Machine-learning estimates, not calculations

Task: estimate the ML-r2SCAN+rVV10 result for Cmcm ScGe2(021) on Cmcm ZrSi2(010).
Answer: ideal work of separation (W_sep) 2.87 J m-2

Task: estimate the ML-r2SCAN+rVV10 result for TiAl(101) on M′-fergusonite-type YTaO4(−111) (remark: this method failed a lab check: a work of adhesion's change between two substrates).
Answer: separation work 1.52 J m-2